Surrogate-model predictions for materials that may not exist (not first-principles results):

ZrCuNiP$_2$Pd (space group No. 26) by ML-r²SCAN -> reflectance (450 nm) 47.1 %
YTiPd (space group No. 166) by ML-r²SCAN -> reflectance (450 nm) 45.4 %